Estimates for ideal, clean interfaces

Pmn21 Cu2MgSiS4(010) on Pnma CuSbS2(001) by ML-r2SCAN+rVV10 → work of separation (WoS) 0.77 J m-2
Ta(110) on O-ended PtCoO2(0001) (delafossite structure) by ML-r2SCAN+rVV10 (remark: this method has passed no lab check, and failed one on pairs that react) → interfacial cleavage energy 5.25 J m-2
BaF$_{2}$(111) covered by ZrS$_{2}$(0001) by ML-r2SCAN+rVV10 → work of separation (WoS) 0.25 J m-2
Cs$_{2}$PbCl$_{6}$(111) covered by hexagonal La(0001) by ML-r2SCAN+rVV10 (remark: this method failed a lab check: work of separation) → work of separation (WoS) 2.44 J m-2
Pt$_{2}$Si(101) covered by PtCoO$_{2}$(11$\bar{2}$0) by ML-r2SCAN+rVV10 → work of separation (WoS) 2.02 J m-2
SrO(100) covered by VH$_{2}$(111) by ML-r2SCAN+rVV10 (remark: this method failed a lab check: work of separation) → work of separation (WoS) 0.67 J m-2
Ba(110)/Ca-terminated CaSnO$_{3}$(010) interface by ML-r2SCAN+rVV10 (remark: this method failed a lab check: a work of adhesion's change between two substrates) → interfacial cleavage energy 0.96 J m-2
Fd-3m Bi2Ru2O7(111) on P-3m1 HfSe2(0001) by ML-r2SCAN+rVV10 (remark: this method failed a lab check: work of separation) → work of separation (WoS) 0.73 J m-2
hexagonal MoS$_{2}$(0001) covered by Ho(0001) by ML-r2SCAN+rVV10 (remark: this method failed a lab check: work of separation) → work of separation (WoS) 1.82 J m-2
Cu$_{3}$Al(100) covered by SmRh(110) by ML-r2SCAN+rVV10 → work of separation (WoS) 2.85 J m-2
HfMo$_{2}$(110) covered by Mg(0001) by ML-r2SCAN+rVV10 → work of separation (WoS) 2.57 J m-2
Hf$_{3}$Te$_{2}$(001) covered by Co$_{2}$FeAl(110) by ML-r2SCAN+rVV10 → work of separation (WoS) 0.86 J m-2
TiAl(101) on B-ended AlB2(0001) (aluminium diboride structure) by ML-r2SCAN+rVV10 (remark: this method has passed no lab check, and failed one on pairs that react) → interfacial cleavage energy 4.25 J m-2
Rh$_{2}$P(110) covered by LaGa$_{2}$(0001) by ML-r2SCAN+rVV10 → work of separation (WoS) 2.87 J m-2
Ag$_{2}$SO$_{4}$(001) covered by V$_{2}$B$_{3}$(010) by ML-r2SCAN+rVV10 (remark: this method failed a lab check: work of separation) → work of separation (WoS) 2.6 J m-2
Fm-3m HfO2(111) on P63/mmc K3Bi(0001) by ML-r2SCAN+rVV10 → work of separation (WoS) 0.57 J m-2
ZnSnP$_{2}$(110) covered by LaZn$_{5}$(10$\bar{1}$0) by ML-r2SCAN+rVV10 (remark: this method failed a lab check: work of separation) → work of separation (WoS) 2.28 J m-2
Pm-3m ScPt3(111) on P4/mmm CoPt(100) by ML-r2SCAN+rVV10 → work of separation (WoS) 3.69 J m-2
InTe(100) covered by ZrNi$_{3}$(0001) by ML-r2SCAN+rVV10 → work of separation (WoS) 1.9 J m-2
ε-GaSe(0001) covered by LiI(111) by ML-r2SCAN+rVV10 → work of separation (WoS) 0.2 J m-2
Hf$_{2}$Te(100) covered by Mo$_{5}$Si$_{3}$(101) by ML-r2SCAN+rVV10 → work of separation (WoS) 2.75 J m-2
Mn$_{2}$Au(110) covered by Ni$_{3}$Si(110) by ML-r2SCAN+rVV10 → work of separation (WoS) 3.67 J m-2
Nb$_{3}$S$_{4}$(10$\bar{1}$0) covered by CuAu$_{3}$(111) by ML-r2SCAN+rVV10 → work of separation (WoS) 1.63 J m-2
MgSiN$_{2}$(100) covered by Ta$_{2}$C(10$\bar{1}$0) by ML-r2SCAN+rVV10 (remark: this method failed a lab check: work of separation) → work of separation (WoS) 4.03 J m-2
ZnP$_{2}$(001) covered by Nb$_{2}$C(100) by ML-r2SCAN+rVV10 (remark: this method failed a lab check: work of separation) → work of separation (WoS) 2.29 J m-2
Os(0001) on Zr-ended SrZrO3(010) (orthorhombic perovskite structure) by ML-r2SCAN+rVV10 (remark: this method failed a lab check: a work of adhesion's change between two substrates) → interfacial cleavage energy 1.67 J m-2
MnGa(001) covered by ThN(100) by ML-r2SCAN+rVV10 → work of separation (WoS) 2.28 J m-2
P4/mmm FePd(101) on Fdd2 PdF4(100) by ML-r2SCAN+rVV10 (remark: this method failed a lab check: work of separation) → work of separation (WoS) 4 J m-2
BaSiN$_{2}$(010) covered by Ge$_{2}$ON$_{2}$(110) by ML-r2SCAN+rVV10 → work of separation (WoS) 1.09 J m-2
Fm-3m KH(110) on R-3m NaErS2(10-14) by ML-r2SCAN+rVV10 → work of separation (WoS) 0.5 J m-2
Pm-3n Cr3Si(110) on C2/m CuAl(11-2) by ML-r2SCAN+rVV10 → work of separation (WoS) 4.77 J m-2
Co$_{2}$FeAl(110) covered by ScPt(110) by ML-r2SCAN+rVV10 → work of separation (WoS) 3.5 J m-2